Estimates, from a fitted model

For each compound: ML-estimated melting point [K]; ML-estimated tensile modulus [GPa]; ML-estimated Debye temperature [kelvin]; ML-estimated volume per atom [Å^3]
Sn0.32Ge0.68O2 is 1652 287 619 10.47
SrNa2GeSe4 is 1172 36.0 212 26.2
La2Cs3F9 is 1092 36.4 206 20.7
SbBr3O is 425 18.6 135 29.0
LaK3Br6 is 895 17.5 146 36.8
trigonal MoBr2 (P-3m1) is 780 20.4 130 28.8
Ta3Ca3N7 is 2203 263 461 13.22
MgYb is 958 41.4 195 30.0
Na0.27Cs0.73Cl is 839 22.8 174 33.6
monoclinic Cr2P3S2 (C2/m) is 1316 152 454 15.54
rhombohedral FCBrO (R3m) is 234 9.9 142 19.19
cubic LiNb (Pm-3m) is 1149 58 277 17.21
CoRbO2 is 1419 72 308 16.26
Rb2SiSe3 is 907 18.3 146 33.3
EuRb3Cl6 is 979 19.1 153 34.9
Gd2Sb is 2000 83 213 28.7
Sn2CsI5 is 645 17.6 108 41.6
ZnZrF6 is 1024 48.6 311 14.83
Ti2Pt is 1929 198 341 15.94
Cd2Zr2Si3 is 1607 180 395 18.13
I4/mcm TlNdTe2 is 1425 46.5 152 34.9
Cs9Nd3As2Se2I20 is 833 16.4 109 45.7
BaHN is 954 47.7 225 17.69
CaKCl3 is 968 30.7 253 28.6